Read every value below as a machine-learned estimate of what the stated method would give, not as a calculation or measurement. Some random noise has been added.

Modelling a F dopant on an O site complexed with interstitial Na in α-quartz germanium(IV) oxide (P3₁21) with estimated HSE06, one finds that the binding energy (positive if they attract) (between neutral defects) is 0.79 eV.
We consider Br on O's site next to F on O's site in theta-Al2O3 (C2/m), for which the estimated HSE06 pairing energy for neutral defects (isolated defects minus complex) is about -0.66 eV.
Checked the estimated HSE06 binding energy (positive if they attract) (between neutral defects) for C_{S}-H_{i} in tungstenite (tungsten(IV) sulfide) (No. 194) and got about 3.00 eV.
Checked the estimated HSE06 pair binding energy for neutral defects (> 0 is attractive) for a complex of a Cl-on-C substitution and a H interstitial defect in 3C-SiC and got 1.2 eV.
Question: For Bi on C's site next to Zn on Si's site in 4H-SiC (P63mc), what is the binding energy (positive if they attract) (between neutral defects) in estimated HSE06? Answer: 4.0 eV.
In the estimated HSE06 description of the (Zn_i + Ge_Zn) complex in wurtzite ZnO, the binding energy (positive if they attract) (between neutral defects) is -0.4 eV.
